Rough figures, taken from calculations and perturbed at random

1. alpha-Al2O3 (R-3c), Ge replacing an Al atom beside C at an Al site: approximate HSE06 (remark: C_Al–Ge_Al(-3) has rearranged away from the named sites; the host may rearrange around C_Al–Ge_Al(-3); the host may rearrange around C_Al(-2)) binding energy (attraction positive) for C_Al(-2) + Ge_Al(-1) → C_Al–Ge_Al(-3) 1.87 eV
2. orthorhombic Si2N2O, C on N's site next to N on O's site: approximate HSE06 transition level for 0/-1 relative to the VBM 2.04 eV
3. monoclinic HfO2, O monovacancy immediately neighbouring a vacancy left by a missing O atom: approximate HSE06 ε(-1/-2) − E_V 5.26 eV
4. wurtzite GaN, substitutional F on the N site adjacent to Ca on the Ga sublattice: approximate HSE06 pair binding energy at total charge +1 2.13 eV